These calculated values have been blurred a little, so none is exact

crystal & space group & case & method & +2/+1 charge-state transition energy above the VBM [eV] \\
\hline
cubic Y2O3 & Ia-3 & complex of Zr on the Y sublattice and an empty O lattice site at nearest-neighbour separation & approximate HSE06 & 4.05 \\